Formula, Space group, Case, Theory, Remark, Result
Ge24Sb37Se7S32 glass (at.%), -, -, ML-r²SCAN with HSE06's shift, a learned potential made the glass; this method failed a lab check, estimated Tauc gap energy ET 0.58 eV
BiTa7O19, P63/m, -, ML-r²SCAN, -, hole effective mass mp* 3.7 m₀
amorphous As67Mg33 oxide, -, -, ML-HSE06, a learned potential made the glass, estimated gap with tail states 4.46 eV
(Al2O3)0.4(Y2O3)0.364(SiO2)0.182(Ta2O5)0.055 glass, -, -, ML-r²SCAN, a learned potential made the glass, formation energy E_f -3.38 eV per atom
KTaO3(110) with a V(110) overlayer, -, -, ML-r²SCAN+rVV10 with HSE06 band edges, -, n-type barrier height -0.35 eV
(ZrO2)0.424(B2O3)0.212(HfO2)0.364 glass, -, -, ML-r²SCAN, a learned potential made the glass, static dielectric constant 15.0
Ce4Te3S, Pm-3m, -, ML-r²SCAN+rVV10, -, estimated band gap Eg 0.00 eV
BaF2(111) on TlInSe2(100), -, -, ML-r²SCAN+rVV10 with HSE06 band edges, -, valence band step from TlInSe2 to BaF2 -3.94 eV
K2Ra6Y2HfTi2S16, P4/mmm, -, ML-r²SCAN+rVV10, -, estimated band gap Eg 0.78 eV
CaGe3O4, Pm, -, ML-r²SCAN+rVV10, -, hole effective mass mp* 0.80 m₀
LaPt deposited on amorphous SiO2, -, -, ML-r²SCAN, a learned potential made the glass, unrelaxed Wad 1.87 J m-2
SrHCl(001) on BaZrO3(100), -, -, ML-r²SCAN+rVV10 with HSE06 band edges, -, valence band step from BaZrO3 to SrHCl -0.76 eV
LiBr(100) on Ca2Ge(100), -, -, ML-r²SCAN+rVV10 with HSE06 band edges, -, valence band step from Ca2Ge to LiBr -4.47 eV
amorphous Fe61B24Co15, -, -, ML-r²SCAN, a learned potential made the glass, ΔEf 0.00 eV per atom
1L-PdSe2 contacted by CoSi2(111), -, -, ML-r²SCAN+rVV10 with HSE06 band edges, this method failed a lab check, n-type barrier height 1.02 eV
CuSn, P63/mmc, (0001) surface, ML-PBEsol, -, surface formation energy 1.11 J m-2
interface between ScCu and AlGaN2(0001), -, -, ML-r²SCAN with HSE06 band edges, this method failed a lab check, n-type barrier height 1.32 eV
strontium metaborate, R-3, -, ML-r²SCAN+rVV10, -, estimated band gap Eg 5.45 eV
MgCuAg2, Cmcm, -, ML-r²SCAN, without LO-TO splitting, highest optical phonon frequency at Γ 239 cm-1
Li3MnAl3O7, P1, -, "ML-r²SCAN+U, with HSE06's ε∞", -, static relative permittivity 6.8
Ge26Se34S40 glass (at.%), -, -, ML-r²SCAN+D3, a learned potential made the glass, formation energy E_f -0.17 eV per atom
Na2SiTe3, Cc, silicon-on-tellurium antisite (Si_Te), ML-HSE06, further charges may be stable, (0/1-) defect level above the top of the valence band 1.28 eV
perovskite sodium magnesium hydride, -, -, ML-r²SCAN, -, "isotope-pure κph at T = 300 K, averaged over directions (BTE, r2SCAN) 6.1 W m-1 K-1"
Ni4Pt3, R3, -, ML-r²SCAN, -, free-carrier plasma frequency 4.58 eV
CdSe0.375Te0.625/InSb heterojunction grown on Zn0.1875Cd0.8125Te(001), -, -, ML-HSE06 + spin-orbit coupling, this method failed a lab check, valence band step from InSb to CdSe0.375Te0.625 -0.89 eV
Co3ZnN, Pm-3m, (111) slab, ML-r²SCAN, -, work function 5.18 eV
Na7Mg7ZnAgAs8, P2/m, -, ML-HSE06, -, estimated band gap Eg 1.42 eV
NbCo7, P-6m2, "cobalt vacancy (V_Co) diffusion, path: the easiest", ML-r²SCAN on a learned potential's paths, -, activation energy for migration 0.86 eV
LaGd5Al6O18, P321, -, ML-r²SCAN+rVV10, -, B0 210 GPa
interface between La5Si3 and diamond(111), -, -, ML-r²SCAN with HSE06 band edges, this method failed a lab check, n-type barrier height 3.99 eV
InAs0.875Sb0.125/In0.25Al0.25Ga0.5As heterojunction grown on Al0.875Ga0.125Sb(001), -, -, ML-HSE06 + spin-orbit coupling, this method failed a lab check, conduction band step from InAs0.875Sb0.125 to In0.25Al0.25Ga0.5As 0.35 eV
Ba2AuAs, Fm-3m, -, ML-r²SCAN+rVV10, -, hole effective mass mp* 0.293 m₀